Surrogate-model predictions

2H-tungsten diselenide [P6$_{3}$/mmc, hexagonal], Ti-Zr pair (Ti$_{W}$–Zr$_{W}$) / ML-HSE06 / association energy for Ti$_{W}^{0}$ + Zr$_{W}^{-1}$ -> (Ti$_{W}$-Zr$_{W}$)$^{-1}$ (energy cost of separating the pair): 0.21 eV
alpha-aluminum oxide, S-Y pair (S$_{O}$–Y$_{Al}$) / ML-predicted HSE06 / association energy for neutral defects (energy cost of separating the pair): 0.15 eV
4H-silicon carbide [P6$_{3}$mc, hexagonal], Se-N pair (Se$_{C}$–N$_{i}$) / ML-predicted HSE06 / association energy for Se$_{C}^{+2}$ + N$_{i}^{+1}$ -> (Se$_{C}$-N$_{i}$)$^{+3}$ (energy cost of separating the pair): -1.53 eV
alpha-quartz germania, S-Sn pair (S$_{O}$–Sn$_{Ge}$) / estimated HSE06 / association energy for S$_{O}^{+2}$ + Sn$_{Ge}^{0}$ -> (S$_{O}$-Sn$_{Ge}$)$^{+2}$ (energy cost of separating the pair): 0.33 eV